# Approximate values from a learned model for real and hypothetical materials (not first-principles results)

GaIn3 (110) (Pm-3m) by ML-r2SCAN => surface energy 0.36 J/m2
calcium pyroarsenate (Ca2As2O7) (P-1), (01-2) face by ML-PBEsol => ionization energy 7.21 eV
Al–Te glass (38 at.% Al and 62 at.% Te) by ML-r2SCAN (remark: a learned potential made the glass) => formation energy -0.33 eV/atom
GaAs0.4375P0.5625/AlP0.5Sb0.5 on Ge(110) by ML-HSE06 with spin–orbit coupling (remark: this method failed a lab check) => electron barrier from the first layer into the second -0.40 eV